At the ML-r2SCAN+rVV10 level, C16Ca6O10Cr2 (I4122, no. 98) shows a CB1–CB2 separation within the CBM spin channel of 0.04 eV.

At the ML-r2SCAN level, Ba4GeP (P4/mcc) shows a product of electrical resistivity ρ and carrier mean free path λ of 86 ×10⁻¹⁶ Ω m².